formula; functional; predicted band gap of In0.5625Al0.4375P [eV]
InAlP (In content 56.25%)/MgSeTe (Te content 6.25%) heterojunction on a (001) GaAs substrate; ML-HSE06 with spin–orbit coupling; 2.25